ordered BeTe0.75S0.25 in P4mm | ML-r²SCAN+rVV10 and r²SCAN | largest longitudinal piezoelectric modulus d: 2.9 pC/N